Estimates, from a fitted model

For each compound: ML-estimated mean atomic volume [Å³]; ML-estimated bulk modulus [GPa]; ML-estimated heat of formation [eV per atom]
BaC = 30 23.1 -0.17
LiY2Ti2Mo2O5 = 12.7 150 -2.41
Be3Mn2Se18 = 25 23.4 -0.38
TmH5C6S8 = 16.1 14.2 -0.13
CsZrBr3 = 33 19.0 -1.77
KBeSb = 28 31.2 -0.32
Ga6As = 21 55 -0.09
Tl3Te3Si = 33 17.8 -0.29